Properties predicted by machine learning for real and hypothetical materials (not simulated directly).

Within ML-DD-RSH-CAM, Li on Be's site in Be3TeSe2 in Cc (remark: further charges may be stable) is found to have a (-/0) CTL above the VBM of 0.38 eV.
Within ML-DFT-HSE06, a missing zinc atom in ZnGe2 in P4_32_12 (remark: further charges may be stable) is found to have a (-/0) CTL above the VBM of 0.07 eV.
Within ML-r2SCAN+rVV10 with HSE06 band edges, nitrogen replacing selenium in ZnGaSe2 in Cmc2_1 (remark: further charges may be stable) is found to have a (-/0) CTL above the VBM of 0.22 eV.
Mg on Al's site in AgCuAl2Te4 in I-42m was studied in ML-r2SCAN+rVV10 with HSE06 band edges (remark: further charges may be stable), where its (-/0) CTL above the VBM equals 0.06 eV.
Tungsten replacing tin in In4Sn2RuSi2O9 in I4/mmm was studied in ML-DFT-HSE06 (remark: further charges may be stable), where its (-/0) CTL above the VBM equals 1.83 eV.
A sulfur-on-strontium antisite defect in Sr2PaVS6 in P2_1/c was studied in ML-r2SCAN+rVV10 with HSE06 band edges (remark: further charges may be stable), where its (-/0) CTL above the VBM equals 1.05 eV.
Within ML-DFT-HSE06, a sulfur-on-cadmium antisite defect in ordered Mg0.75Cd0.25S in P-43m (remark: further charges may be stable) is found to have a (-/0) CTL above the VBM of 2.34 eV.
H on Se's site in GaSe in P-6m2 was studied in ML-r2SCAN+rVV10 with HSE06 band edges (remark: further charges may be stable), where its (-/0) CTL above the VBM equals 0.41 eV.
Silicon replacing antimony in InSb in F-43m was studied in ML-r2SCAN+rVV10 with HSE06 band edges (remark: further charges may be stable), where its (-/0) CTL above the VBM equals 0.02 eV.
Within ML-DFT-r2SCAN, zirconium replacing hafnium in HfO2 in P2_1/c (remark: further charges may be stable) is found to have a (-/0) CTL above the VBM of 5.42 eV.
A missing nitrogen atom in MgZn3Ge5IN9 in Fdd2 was studied in ML-DD-RSH-CAM (remark: further charges may be stable), where its (-/0) CTL above the VBM equals 3.05 eV.
Within ML-r2SCAN with HSE06 band edges, terbium replacing germanium in NaCa2Ge3O8(OH) in P-1 (remark: further charges may be stable; 4f levels left out) is found to have a (-/0) CTL above the VBM of 1.87 eV.
Potassium replacing barium in BaMg3TiN4 in Cm was studied in ML-r2SCAN with HSE06 band edges (remark: further charges may be stable), where its (-/0) CTL above the VBM equals 0.54 eV.
Within ML-r2SCAN with HSE06 band edges, a missing oxygen atom in Ca4LaO(ScO3)3 in Cm (remark: further charges may be stable) is found to have a (-/0) CTL above the VBM of 4.90 eV.
Aluminum replacing germanium in Ge2ON2 in Cmc2_1 was studied in ML-r2SCAN with HSE06 band edges (remark: further charges may be stable), where its (-/0) CTL above the VBM equals 1.38 eV.
Promethium replacing molybdenum in CaMoO4 in I4_1/a was studied in ML-r2SCAN with HSE06 band edges (remark: further charges may be stable; 4f levels left out), where its (-/0) CTL above the VBM equals 2.12 eV.
A hydrogen interstitial defect in half-Heusler HoPdBi was studied in ML-r2SCAN with HSE06 band edges (remark: further charges may be stable; 4f levels left out), where its (-/0) CTL above the VBM equals 0.00 eV.
Interstitial oxygen in C2SeO6 in Cmce was studied in ML-DFT-HSE06 (remark: further charges may be stable), where its (-/0) CTL above the VBM equals 2.58 eV.
Carbon replacing selenium in CaGa2Se4 in Fddd was studied in ML-r2SCAN with HSE06 band edges (remark: further charges may be stable), where its (-/0) CTL above the VBM equals 1.17 eV.
Within ML-DFT-HSE06, nitrogen replacing bismuth in BaBi2B4O10 in P2_1/c (remark: further charges may be stable) is found to have a (-/0) CTL above the VBM of 2.30 eV.
Within ML-DFT-HSE06, a missing zinc atom in ordered ZnSe0.5S0.5 in P-4m2 (remark: further charges may be stable) is found to have a (-/0) CTL above the VBM of 0.73 eV.
Within ML-r2SCAN with HSE06 band edges, chlorine replacing oxygen in AgBO2 in Cc (remark: further charges may be stable) is found to have a (-/0) CTL above the VBM of 1.94 eV.
Within ML-r2SCAN with HSE06 band edges, a missing fluorine atom in AgSeO3F in P2_1 (remark: further charges may be stable) is found to have a (-/0) CTL above the VBM of 1.52 eV.
A missing sulfur atom in AgHg2GaS4 in I-42m was studied in ML-DFT-HSE06 (remark: further charges may be stable), where its (-/0) CTL above the VBM equals 1.29 eV.
Ho on Cu's site in Cu2BeSiTe4 in I-42m was studied in ML-r2SCAN+rVV10 with HSE06 band edges (remark: further charges may be stable; 4f levels left out), where its (-/0) CTL above the VBM equals 0.77 eV.
Within ML-DD-RSH-CAM, nitrogen replacing phosphorus in SiP in Cmc2_1 (remark: further charges may be stable) is found to have a (-/0) CTL above the VBM of 1.79 eV.
Within ML-DD-RSH-CAM, a missing nitrogen atom in Sr3In2N4 in C2/c (remark: further charges may be stable) is found to have a (-/0) CTL above the VBM of 2.18 eV.
Within ML-r2SCAN with HSE06 band edges, a missing lanthanum atom in La3YO6 in Cmc2_1 (remark: further charges may be stable) is found to have a (-/0) CTL above the VBM of 1.31 eV.
Within ML-r2SCAN with HSE06 band edges, potassium replacing barium in Ba2Si in Pnma (remark: further charges may be stable) is found to have a (-/0) CTL above the VBM of 0.00 eV.
Within ML-DFT-HSE06, a calcium-on-platinum antisite defect in Ba3CaPtO6 in R-3c (remark: further charges may be stable) is found to have a (-/0) CTL above the VBM of 0.47 eV.
Se vacancy in AgFePoSe in I212121 was studied in ML-DD-RSH-CAM (remark: further charges may be stable), where its (-/0) CTL above the VBM equals 0.88 eV.
Within ML-DD-RSH-CAM, indium replacing strontium in SrSn3S4 in Pm (remark: further charges may be stable) is found to have a (-/0) CTL above the VBM of 0.37 eV.